# Learned estimates of DFT results for possibly hypothetical materials

When As vacancy in As2Te3 (P21/m) is calculated with ML-DD-RSH-CAM (remark: further charges may be stable), the acceptor level (-/0) above E$_{v}$ is 0.03 eV.
We ran ML-r2SCAN+rVV10 with HSE06 band edges on a Mg-for-Ga substitution ($\mathrm{Mg_{Ga}}$) in Ga$_{3}$AlSb$_{4}$ (I$\bar{4}$2m, #121) (remark: further charges may be stable) and found that its acceptor level (-/0) above E$_{v}$ is 0.00 eV.
We ran ML-HSE06 on a Mg-for-Sc substitution ($\mathrm{Mg_{Sc}}$) in Li$_{5}$ScSiSe$_{2}$S$_{4}$ (R$\bar{3}$m, #166) (remark: further charges may be stable) and found that its acceptor level (-/0) above E$_{v}$ is 0.23 eV.
When Be on Al's site in Al2S3 (I41/amd) is calculated with ML-DD-RSH-CAM (remark: further charges may be stable), the acceptor level (-/0) above E$_{v}$ is 0.65 eV.
When a Si-for-As substitution ($\mathrm{Si_{As}}$) in AgAsTeO$_{6}$ (P$\bar{3}$1c, #163) is calculated with ML-DD-RSH-CAM (remark: further charges may be stable), the acceptor level (-/0) above E$_{v}$ is 1.31 eV.
We ran ML-HSE06 on Fe on Mg's site in Cu2MgSiS4 (Pmn21) (remark: further charges may be stable) and found that its acceptor level (-/0) above E$_{v}$ is 2.32 eV.
When a Mg-for-Ga substitution ($\mathrm{Mg_{Ga}}$) in chalcopyrite GaAlN$_{2}$ is calculated with ML-HSE06 (remark: further charges may be stable), the acceptor level (-/0) above E$_{v}$ is 0.56 eV.
When a Mg-for-La substitution ($\mathrm{Mg_{La}}$) in lanthanum disilicate (C2/m, #12) is calculated with ML-r2SCAN with HSE06 band edges (remark: further charges may be stable), the acceptor level (-/0) above E$_{v}$ is 1.59 eV.
We ran ML-HSE06 on a vanadium-for-Bi substitution in bismuth(III) selenide (Pnma, #62) (remark: further charges may be stable) and found that its acceptor level (-/0) above E$_{v}$ is 0.88 eV.
We ran ML-r2SCAN with HSE06 band edges on an As-for-Si substitution ($\mathrm{As_{Si}}$) in MgCdSi$_{2}$Sb$_{4}$ (I$\bar{4}$, #82) (remark: further charges may be stable) and found that its acceptor level (-/0) above E$_{v}$ is 1.03 eV.
We ran ML-r2SCAN with HSE06 band edges on a missing Ag atom ($\mathrm{v_{Ag}}$) in silver indium oxide (R$\bar{3}$m, #166) (remark: further charges may be stable) and found that its acceptor level (-/0) above E$_{v}$ is 0.13 eV.
When N on Se's site in CuInGeSe4 (I-4) is calculated with ML-r2SCAN+rVV10 with HSE06 band edges (remark: further charges may be stable), the acceptor level (-/0) above E$_{v}$ is 0.68 eV.
We ran ML-DD-RSH-CAM on K on Ba's site in BaCa2Si3O9 (P-1) (remark: further charges may be stable) and found that its acceptor level (-/0) above E$_{v}$ is 2.49 eV.
We ran ML-r2SCAN with HSE06 band edges on Ni on Mg's site in MgSc2S4 (Fd-3m) (remark: further charges may be stable) and found that its acceptor level (-/0) above E$_{v}$ is 2.02 eV.
When a Se antisite on the Th site ($\mathrm{Se_{Th}}$) in Ca$_{2}$ThSe$_{4}$ (Pnma, #62) is calculated with ML-HSE06 (remark: further charges may be stable), the acceptor level (-/0) above E$_{v}$ is 1.34 eV.
When a Hg-for-S substitution ($\mathrm{Hg_{S}}$) in BaPd$_{2}$S$_{4}$ (P2$_{1}$/m, #11) is calculated with ML-DD-RSH-CAM (remark: further charges may be stable), the acceptor level (-/0) above E$_{v}$ is 1.47 eV.
We ran ML-r2SCAN with HSE06 band edges on a Ru-for-Zn substitution ($\mathrm{Ru_{Zn}}$) in Zn$_{3}$BeO$_{4}$ (Pmn2$_{1}$, #31) (remark: further charges may be stable) and found that its acceptor level (-/0) above E$_{v}$ is 3.57 eV.
When an As-for-Al substitution ($\mathrm{As_{Al}}$) in aluminium selenide (Cc, #9) is calculated with ML-r2SCAN with HSE06 band edges (remark: further charges may be stable), the acceptor level (-/0) above E$_{v}$ is 1.98 eV.
We ran ML-HSE06 on a Mg-for-In substitution ($\mathrm{Mg_{In}}$) in InAl$_{2}$P$_{3}$ (Cc, #9) (remark: further charges may be stable) and found that its acceptor level (-/0) above E$_{v}$ is 0.05 eV.
We ran ML-HSE06 on a Sb-for-Te substitution ($\mathrm{Sb_{Te}}$) in HgGeTe$_{8}$Mo$_{2}$Pb$_{3}$ (P2$_{1}$/c, #14) (remark: further charges may be stable) and found that its acceptor level (-/0) above E$_{v}$ is 0.04 eV.
We ran ML-r2SCAN with HSE06 band edges on a missing O atom ($\mathrm{v_{O}}$) in Hf$_{7}$O$_{13}$(TeO$_{3}$) (P1, #1) (remark: further charges may be stable) and found that its acceptor level (-/0) above E$_{v}$ is 3.93 eV.
We ran ML-DD-RSH-CAM on a N-for-O substitution ($\mathrm{N_{O}}$) in CsAuO$_{2}$ (P2$_{1}$/c, #14) (remark: further charges may be stable) and found that its acceptor level (-/0) above E$_{v}$ is 3.45 eV.
We ran ML-HSE06 on a missing Sr atom ($\mathrm{v_{Sr}}$) in strontium nitride (Ia$\bar{3}$, #206) (remark: further charges may be stable) and found that its acceptor level (-/0) above E$_{v}$ is 0.80 eV.
We ran ML-r2SCAN+rVV10 with HSE06 band edges on a missing Ge atom ($\mathrm{v_{Ge}}$) in Nb$_{2}$Ag$_{2}$Ge$_{3}$S$_{14}$ (P31m, #157) (remark: further charges may be stable) and found that its acceptor level (-/0) above E$_{v}$ is 0.70 eV.
We ran ML-HSE06 on a Fe-for-As substitution ($\mathrm{Fe_{As}}$) in Zn$_{6}$Si$_{3}$SnGe$_{2}$As$_{12}$ (C2/m, #12) (remark: further charges may be stable) and found that its acceptor level (-/0) above E$_{v}$ is 0.33 eV.
We ran ML-HSE06 on a missing Ag atom ($\mathrm{v_{Ag}}$) in silver(I) arsenate (Pmn2$_{1}$, #31) (remark: further charges may be stable) and found that its acceptor level (-/0) above E$_{v}$ is 0.42 eV.
We ran ML-r2SCAN with HSE06 band edges on Li vacancy in LiBa2ReN4 (P21/m) (remark: further charges may be stable) and found that its acceptor level (-/0) above E$_{v}$ is 0.65 eV.
When the Sb self-interstitial ($\mathrm{Sb_{i}}$) in InAlSb$_{2}$ (R3m, #160) is calculated with ML-HSE06 (remark: further charges may be stable), the acceptor level (-/0) above E$_{v}$ is 0.62 eV.
When Sm on Ge's site in Be2GeSiP4 (I-4) is calculated with ML-r2SCAN with HSE06 band edges (remark: further charges may be stable; 4f levels left out), the acceptor level (-/0) above E$_{v}$ is 0.29 eV.
When a C-for-Ge substitution ($\mathrm{C_{Ge}}$) in Ge$_{7}$Si$_{9}$ (Pm, #6) is calculated with ML-DD-RSH-CAM (remark: further charges may be stable), the acceptor level (-/0) above E$_{v}$ is 0.89 eV.
We ran ML-HSE06 on an As-for-S substitution ($\mathrm{As_{S}}$) in Cd$_{2}$ZnSe$_{2}$S (Cmc2$_{1}$, #36) (remark: further charges may be stable) and found that its acceptor level (-/0) above E$_{v}$ is 0.80 eV.
We ran ML-HSE06 on a Br-for-O substitution ($\mathrm{Br_{O}}$) in In$_{2}$Ti$_{2}$O$_{7}$ (C2/m, #12) (remark: further charges may be stable) and found that its acceptor level (-/0) above E$_{v}$ is 4.44 eV.